Output of a DFT surrogate for materials that may not exist.

* Co2MnSi(110) grown on copper gallium sulfide (110): ML-r2SCAN+rVV10 (remark: this method failed a lab check) work of separation per unit area 1.77 J/m2
* TmFe14Co2Rh5 in P1: ML-DFT-r2SCAN plasma frequency 3.68 eV